A fitted model's guesses for possibly hypothetical materials (not simulated directly):

Calculations on Hf5Te4Ir (P4/mmm) with ML-r2SCAN yield a reflectivity (450 nm) of 37.8 %.

With ML-r2SCAN, we obtain for HfZrPt (Fmmm) a reflectivity (450 nm) of 51.7 %.

Calculations on Nb2CoBa (P4/mmm) with ML-r2SCAN yield a reflectivity (450 nm) of 51.2 %.

With ML-r2SCAN, we obtain for SrCdGe2 (Pmc21) a reflectivity (450 nm) of 51.0 %.

With ML-r2SCAN+rVV10, we obtain for La3ZrAs4 (Cmmm) a reflectivity (450 nm) of 36.9 %.

With ML-r2SCAN, we obtain for Mg6Al2Cu16Ir3 (Ibam) a reflectivity (450 nm) of 59.6 %.

Calculations on HfNiAlGa (P63mc) with ML-r2SCAN yield a reflectivity (450 nm) of 48.1 %.

With ML-r2SCAN, we obtain for La3Al2Fe3Cu3Mo (C2/m) a reflectivity (450 nm) of 54.6 %.

Calculations on Mg2In3Sn2 (P-1) with ML-r2SCAN yield a reflectivity (450 nm) of 84.7 %.

Calculations on ZrCoRu2C (P4/mmm) with ML-r2SCAN yield a reflectivity (450 nm) of 53.3 %.

Calculations on Y2RuGa3 (R-3m) with ML-r2SCAN yield a reflectivity (450 nm) of 47.6 %.

Calculations on Mg2AgSb5 (I4/mmm) with ML-r2SCAN yield a reflectivity (450 nm) of 71.0 %.

Calculations on Nb2Co2Au (P4/mbm) with ML-r2SCAN yield a reflectivity (450 nm) of 57.0 %.

Calculations on BaAgS2 (P4/mmm) with ML-r2SCAN+rVV10 yield a reflectivity (450 nm) of 12.3 %.

Calculations on Ca3Pt4Al4 (I-43m) with ML-r2SCAN yield a reflectivity (450 nm) of 48.6 %.

Calculations on Ba2Cu6BiSi (R-3m) with ML-r2SCAN yield a reflectivity (450 nm) of 47.1 %.

Calculations on Sr8Al7 (P213) with ML-r2SCAN yield a reflectivity (450 nm) of 52.7 %.

With ML-r2SCAN, we obtain for Y12Mg3Cr (Immm) a reflectivity (450 nm) of 51.6 %.

With ML-r2SCAN, we obtain for Y3In (Pm-3m) a reflectivity (450 nm) of 38.4 %.

Calculations on ScIr2In4 (P4/mmm) with ML-r2SCAN yield a reflectivity (450 nm) of 44.8 %.

Calculations on BaZn4Sn3 (P4/mmm) with ML-r2SCAN yield a reflectivity (450 nm) of 60.8 %.

With ML-r2SCAN, we obtain for YPtGe2 (Cmcm) a reflectivity (450 nm) of 47.3 %.

With ML-r2SCAN, we obtain for Zr5Pt4Hf (P4/mmm) a reflectivity (450 nm) of 43.1 %.

With ML-r2SCAN, we obtain for Y3Ni2Al3 (Cmcm) a reflectivity (450 nm) of 49.8 %.